formula & space group & theory & bulk modulus [GPa] \\
\hline
hexagonal HoCuPb & P6_3mc, hexagonal & ML-DFT (r2SCAN) & 80 \\